Machine-learning estimates, not calculations

Crystal	Functional	Remark	Separation work [J m-2]
SnO2-terminated BaSnO3(001) covered by TiAl(101)	ML-r2SCAN+rVV10	this method failed a lab check: a work of adhesion's change between two substrates	3.13
CaTiO3(001) covered by Na(110)	ML-r2SCAN+rVV10	this method failed a lab check: a work of adhesion's change between two substrates	0.69